Predictions of a model fitted to DFT for known or invented materials (not first-principles results)

[ML-r2SCAN] PaBa2O3N (Immm, #71): effective mass of electrons = 1.19 m_e
[ML-r²SCAN+rVV10] Cs4GeP4S12 (C2/c, #15): effective mass of electrons = 2.44 m_e